Surrogate-model predictions for real and hypothetical materials

We ran ML-r2SCAN+rVV10 on the Co–S antisite pair in CoGeS (P2₁/c) (charge: 0) and found that its antisite pair formation energy (nearby sites) is 4.52 eV.
We ran ML-r2SCAN meta-GGA on CoAlGeO₄ (R3c) and found that its static dielectric constant is 8.1.
When monolayer SnSe on Pt(111) is calculated with ML-r2SCAN+rVV10, the unrelaxed work of separation W_sep is 1.91 J/m^2.
We ran ML-r2SCAN+U on AlNbO3 (P321) and found that its electron effective mass is 2.31 mₑ.
We ran ML-r2SCAN meta-GGA on a neutral Al vacancy (VAl) in SrSmAl₄ (F4̄3m) (at the Al-rich extreme) and found that its defect formation enthalpy ΔHf is 1.65 eV.
When Gd₈Sn₃Te₄Se (R3̄m) is calculated with ML-r2SCAN+rVV10, the bulk modulus B0 is 62 GPa.
When Sr₃P₂O₈ (0001) on top of MgAl₂C₂ (0001) is calculated with ML-r2SCAN+rVV10 (remark: this method failed a lab check), the ideal work of separation (W_sep) is 0.58 J/m^2.
We ran ML-r2SCAN meta-GGA on the Cu(Au) alloy at 700 K and found that its GB segregation free energy is -0.32 eV.
When Ga(010) on MgWO4(010) (wolframite structure) is calculated with ML-r2SCAN+rVV10 (remark: this method failed a lab check), the separation work is 0.47 J/m^2.
When Pb2ZrGeO6 (R3m) is calculated with ML-r2SCAN meta-GGA, the shear modulus is 66 GPa.
When Si₀.₇₂W₀.₂₈O₁.₄₉₃N₀.₅₂₅ glass is calculated with ML-r2SCAN+rVV10 (remark: a learned potential made the glass), the energy of formation is -2.21 eV atom⁻¹.
We ran ML-r2SCAN meta-GGA on β-Ga₂O₃ (001) with a Ta₂B overlayer and found that its specific interface energy γi is 0.20 J/m^2.